Values estimated by a neural network for known or invented materials (not simulated directly).

When NaHfIrH6 (space group F-43m) is calculated with ML-DFT-r2SCAN, the highest longitudinal piezoelectric charge constant d is 3.7 pC/N.
We ran ML-r²SCAN+U on SnMg4Mn6Se15 (space group Im-3m) and found that its specific heat at constant volume at 298 K is 0.358 J g⁻¹ K⁻¹.
We ran ML-r²SCAN+rVV10 on Pnma CoB(110) on Pm-3m SrZrO3(100) and found that its dipole potential step across the interface is 2.09 eV.
We ran ML-DFT-r2SCAN on non-crystalline B4Mo20N10Zr66 (remark: a learned potential made the glass) and found that its average CN is 11.8.
When Y6MgAl (space group I4/mmm) is calculated with ML-DFT-r2SCAN, the modulus of elasticity is 69 GPa.
When Zr2Ir4InN3 (space group P-4m2) is calculated with ML-DFT-r2SCAN, the N(E_F) including spin-orbit coupling is 0.363 per eV per atom.
We ran ML-DFT-r2SCAN on Ta6AlSi (space group Cc) and found that its modulus of hydrostatic compression is 200 GPa.
We ran ML-DFT-r2SCAN on LaY2GaO6 (space group P21) and found that its estimated ∂E_g/∂(ln V) is -5.43 eV.
When Zr2Ir2Au (space group P4/mbm) is calculated with ML-DFT-r2SCAN, the plasmonic quality factor −ε_1/ε_2 at 633 nm is 0.02.
We ran ML-DFT-r2SCAN on RbPdNp2S4 (space group Cmcm) and found that its bare conduction-electron plasma energy E_p is 1.25 eV.
When Hf5NbC6 (space group P3112) is calculated with ML-DFT-r2SCAN, the Poisson's coefficient ν is 0.181.
When Cs3Er(PO4)2 (space group P-3m1) is calculated with ML-r²SCAN shifted to the HSE06 gap (remark: 4f levels left out), the estimated optical absorption onset relative to E_g is 0.579 eV.
When AuSr2O6 (space group P-1) is calculated with ML-r²SCAN+U, the vibrational Helmholtz energy A_vib at 1000 K is -267 meV per atom.
We ran ML-r²SCAN shifted to the HSE06 gap on Zr(TeO3)2 (space group P21/c) and found that its long-wavelength birefringence is 0.105.
We ran ML-DFT-r2SCAN on SnNbSc4 (space group F-43m) and found that its ε_2^inter(3 eV) is 14.2.
We ran ML-DFT-r2SCAN on SrSnN2 (space group Pna21) and found that its e⁻ polaron binding energy is 46 meV.
When Sr3Ca21Sc24Ru16 (space group P-3m1) is calculated with ML-DFT-r2SCAN, the reflectance (λ = 450 nm) is 48.1 %.
We ran ML-DFT-r2SCAN on C6H6BrCdNO3 (space group P-1) and found that its bandgap pressure coefficient α_P is -73 meV/GPa.
We ran ML-DFT-r2SCAN on RuRh4 (space group I4/m) and found that its position of the reflectivity dip is 451 nm.
When Ca4Ta2Ga2Ni3Ru2 (space group Immm) is calculated with ML-DFT-r2SCAN, the reflectance (λ = 450 nm) is 49.4 %.
We ran ML-DFT-r2SCAN on ScCoSnSi2 (space group I-4m2) and found that its ε_2^inter(0.75 eV) is 37.0.
We ran ML-DFT-r2SCAN on Ir3Rh2Zn (space group P4/mmm) and found that its root-mean-square Fermi velocity is 4.95 ×10⁵ m/s.
When LiBiSnTe3 (space group P21/m) is calculated with ML-r²SCAN+rVV10 shifted to the HSE06 gap, the direct absorption coefficient at 589 nm is 59.5 per μm.
When the CdS0.25Se0.375Te0.375/MgSe0.4375Te0.5625 interface, pseudomorphic on CdSe0.75Te0.25(001) is calculated with ML-HSE06 + spin-orbit coupling, the estimated energy gap of the second layer is 2.90 eV.